These calculated values have been blurred a little, so none is exact

When the S–O complex (S_Ge–O_i) in Ge is calculated with approximate HSE06, the pairing energy (energy cost of separating the pair) for E_F at the CBM is 0.64 eV. When the Ca–Sr complex (CaZr–SrZr) in baddeleyite (ZrO2) is calculated with approximate HSE06, the pairing energy (energy cost of separating the pair) for Ca_Zr²⁻ + Sr_Zr²⁻ -> (Ca_Zr–Sr_Zr)⁴⁻ is -0.77 eV. When the Ca–Y complex (CaAl–YAl) in corundum (Al2O3) is calculated with approximate HSE06, the pairing energy (energy cost of separating the pair) for Ca_Al⁰ + Y_Al⁰ -> (Ca_Al–Y_Al)⁰ is 0.44 eV. We ran approximate HSE06 on the In–Cr complex (In_Si–Cr_i) in Si and found that its pairing energy (energy cost of separating the pair) for In_Si⁻ + Cr_i⁺ -> (In_Si–Cr_i)⁰ is 0.22 eV. When the Ga–Ga complex (GaHf–GaHf) in ZrHfO4 in Pc (compositionally ordered alloy) is calculated with approximate HSE06, the pairing energy (energy cost of separating the pair) for Ga_Hf⁻ + Ga_Hf⁻ -> (Ga_Hf–Ga_Hf)²⁻ is 0.05 eV. We ran approximate HSE06 on the N–vacancy complex (NAs–VGa) in GaAs (remark: v_Ga can rearrange into a lower defect) and found that its pairing energy (energy cost of separating the pair) for N_As⁰ + V_Ga³⁻ -> (N_As–V_Ga)³⁻ is 0.52 eV. When the W–Zn complex (WIn–ZnGa) in ZnGaInO4 in P2/m (compositionally ordered alloy) is calculated with approximate HSE06, the pairing energy (energy cost of separating the pair) for W_In²⁺ + Zn_Ga⁻ -> (W_In–Zn_Ga)⁺ is 0.82 eV. When the P–H complex (P_C–H_i) in 4H-SiC in P63mc is calculated with approximate HSE06, the pairing energy (energy cost of separating the pair) for neutral defects is 2.72 eV. We ran approximate HSE06 on the F–La complex (FO–LaHf) in m-HfO2 and found that its pairing energy (energy cost of separating the pair) for F_O⁺ + La_Hf⁰ -> (F_O–La_Hf)⁺ is 0.69 eV. We ran approximate HSE06 on the Al–Sn complex (AlSi–SnSi) in low quartz (SiO2) and found that its pairing energy (energy cost of separating the pair) for Al_Si⁺ + Sn_Si⁰ -> (Al_Si–Sn_Si)⁺ is -0.25 eV. We ran approximate HSE06 on the Hf–Sr complex (HfLa–SrLa) in A-La2O3 and found that its pairing energy (energy cost of separating the pair) for Hf_La⁺ + Sr_La⁰ -> (Hf_La–Sr_La)⁺ is 0.21 eV. We ran approximate HSE06 on the Ag–vacancy complex (AgZn–VO) in ZnO and found that its pairing energy (energy cost of separating the pair) for Ag_Zn⁻ + V_O²⁺ -> (Ag_Zn–V_O)⁺ is 1.61 eV. We ran approximate HSE06 on the Ga–vacancy complex (GaTi–VO) in rutile (TiO2) (remark: sensitive to the host's soft mode) and found that its pairing energy (energy cost of separating the pair) for Ga_Ti⁻ + V_O⁺ -> (Ga_Ti–V_O)⁰ is 0.28 eV. We ran approximate HSE06 on Si on B's site next to a vacancy of B in h-BN in P63/mmc (remark: v_B can rearrange into a lower defect) and found that its pairing energy (energy cost of separating the pair) for Si_B⁰ + V_B²⁻ -> (Si_B–V_B)²⁻ is 2.93 eV. We ran approximate HSE06 on the Zr–vacancy complex (ZrAl–VAl) in AlN (remark: v_Al can rearrange into a lower defect) and found that its pairing energy (energy cost of separating the pair) for Zr_Al⁺ + V_Al³⁻ -> (Zr_Al–V_Al)²⁻ is 2.77 eV. When the B–S complex (BC–SC) in C in Fd-3m is calculated with approximate HSE06, the pairing energy (energy cost of separating the pair) for neutral defects is 5.96 eV. We ran approximate HSE06 on the Hf–Hf complex (HfSi–HfSi) in beta-Si3N4 (remark: some electrons of Hf_Si–Hf_Si(-3) may be the host's own; some electrons of Hf_Si(-2) may be the host's own) and found that its pairing energy (energy cost of separating the pair) for Hf_Si²⁻ + Hf_Si⁻ -> (Hf_Si–Hf_Si)³⁻ is 0.32 eV. When Al on Si's site next to a vacancy of O in HfSiO4 in I41/amd is calculated with approximate HSE06, the pairing energy (energy cost of separating the pair) for Al_Si⁻ + V_O⁰ -> (Al_Si–V_O)⁻ is 0.1 eV. We ran approximate HSE06 on the C–vacancy complex (CS–VS) in 2H-MoS2 in P63/mmc and found that its pairing energy (energy cost of separating the pair) for neutral defects is 0.92 eV. We ran approximate HSE06 on the C–P complex (CN–PN) in GaN and found that its pairing energy (energy cost of separating the pair) for neutral defects is 0.38 eV. When the Zn–vacancy complex (ZnGa–VGa) in GaP is calculated with approximate HSE06 (remark: Zn_Ga–v_Ga can rearrange into a lower defect; v_Ga can rearrange into a lower defect), the pairing energy (energy cost of separating the pair) for E_F at the CBM is -0.97 eV. When the Zr–vacancy complex (ZrY–VO) in cubic Y2O3 in Ia-3 is calculated with approximate HSE06, the pairing energy (energy cost of separating the pair) for Zr_Y⁺ + V_O⁰ -> (Zr_Y–V_O)⁺ is 0.09 eV.